amorphous La72Ti28 oxide by ML-r2SCAN+rVV10 (remark: a learned potential made the glass) => density 5.75 g/cm³